Surrogate-model predictions

monoclinic HfO2 in P21/c, Ba on Hf's site next to C on Hf's site by ML-predicted HSE06 -> E_bind (n-type limit, E_F = E_c, isolated defects minus complex) -0.51 eV